ZnFeAlO4 [Imma] was studied in ML-HSE, where its reflectivity below the band gap equals 0.107.
Within ML-HSE, VAs2O7 [Fdd2] is found to have a reflectivity below the band gap of 0.070.